Q: What does ML-r²SCAN give for tetragonal LaTi₆Sb [P4/mmm]?
A: The unscreened plasma frequency is 2.24 eV.

Q: What does ML-r²SCAN give for rhombohedral Rh₃Ti₄ [R3̄]?
A: The shear modulus is 43.0 GPa.

Q: What does ML-r²SCAN give for a dilute Te solute in hexagonal Ir [P6₃/mmc]?
A: The ΔH_sol (elemental solute reference) is 2.65 eV.

Q: What does ML-r²SCAN give for Cu with As in solid solution (450 K)?
A: The segregation free energy at grain boundaries (ΔF_seg) is -0.63 eV.

Q: What does ML-r2SCAN+rVV10 give for TiSi-ended Mn5Si3-type pentatitanium trisilicide (101̄1) with a strontium (111) overlayer (remark: this method failed a lab check)?
A: The interfacial cleavage energy is 1.74 J/m^2.

Q: What does ML-HSE06 give for the (100) surface of ZnSc2GeO6 [P21/m] (from the bulk band edges)?
A: The ionisation energy is 7.49 eV.

Task: estimate the ML-r2SCAN+rVV10 on a learned potential's paths result for vacancy-mediated sulfur self-diffusion in trigonal Mn₃TlS₆ [P3̄m1] (path: the easiest).
Answer: migration barrier 0.85 eV

Q: What does ML-r²SCAN give for the interface between Cu₃Ca and a-Al₂O₃ (remark: a learned potential made the glass)?
A: The W_sep (unrelaxed) is 2.02 J/m^2.

Q: What does ML-r²SCAN give for amorphous SiO2/HfO2 with an oxide layer of 50% Ho and 50% P (remark: a learned potential made the glass; this method failed a lab check; the HfO2 is largely crystalline)?
A: The Vth shift is -0.303 V.

Task: estimate the ML-r2SCAN+rVV10 with HSE06 band edges result for a hexagonal copper scandium oxide (101̄0)/rhombohedral Bi₂Te₂Se (0001) heterostructure.
Answer: valence band offset of CuScO₂ with respect to Bi₂Te₂Se -0.47 eV

Q: What does ML-r²SCAN give for the (30-31) surface of Pt3Ga [P63/mmc]?
A: The vacuum work function is 5.15 eV.

Q: What does ML-r²SCAN give for monoclinic Al₂TeO₆ [P2₁/c] (at T = 300 K)?
A: The monoisotopic lattice thermal conductivity is 20.9 W/m-K.

Task: estimate the ML-r²SCAN result for tetragonal W₄Mo₃(1 1 2) [I4/mmm].
Answer: E_surf 3.53 J/m^2

Task: estimate the ML-r²SCAN result for triclinic RuTl₂O₃ [P1̄].
Answer: r2SCAN electronic dielectric constant 7.78

Task: estimate the ML-r²SCAN result for orthorhombic Tm₂SrO₄ [F222] (at T = 300 K).
Answer: monoisotopic lattice thermal conductivity 6.3 W/m-K

Q: What does ML-r²SCAN give for monoclinic ZrO₅Se [C2/c]?
A: The average electron effective mass is 1.04 mₑ.

Task: estimate the ML-r²SCAN result for amorphous S74V22Ti4 oxynitride with 22% N (remark: a learned potential made the glass).
Answer: estimated Eg including tail states 1.86 eV

Task: estimate the ML-r²SCAN result for a dilute Ga solute in cubic Pd [Pm3̄n].
Answer: ΔH_sol (elemental solute reference) -2.02 eV

Task: estimate the ML-r2SCAN+rVV10 with HSE06 band edges result for a tetragonal InGaP₂ (112) [zincblende (110)]/trigonal silica (101̄0) heterostructure.
Answer: valence band offset of InGaP₂ with respect to SiO₂ 3.34 eV

Q: What does ML-r²SCAN give for orthorhombic La₅Si₃(2 2 1) [Cmmm]?
A: The vacuum work function is 2.91 eV.

Task: estimate the ML model of a dielectric-dependent hybrid + spin-orbit coupling result for a β-Al₀.₅In₀.₂₅Ga₁.₂₅O₃/β-In₀.₅Al₀.₅GaO₃ heterostructure grown on β-Al₀.₅In₀.₅GaO₃(010) (remark: this method failed a lab check).
Answer: conduction band offset of β-Al₀.₅In₀.₅GaO₃ with respect to β-Al₀.₅In₀.₂₅Ga₁.₂₅O₃ -0.25 eV

Task: estimate the ML-r2SCAN+rVV10 with HSE06 band edges result for molybdenum diselenide monolayer on a platinum ditelluride electrode (remark: this method failed a lab check).
Answer: Ec − EF at the interface 0.62 eV

Q: What does ML-HSE06 + spin-orbit coupling give for ZnTe/In0.6875Ga0.3125As on GaAs(001) (remark: this method failed a lab check)?
A: The conduction band offset of In₀.₆₈₇₅Ga₀.₃₁₂₅As with respect to ZnTe is -1.15 eV.

Q: What does ML-r²SCAN give for cubic RaMg₂As₂O₈ [I4̄3m] (at T = 300 K)?
A: The monoisotopic lattice thermal conductivity is 2.20 W/m-K.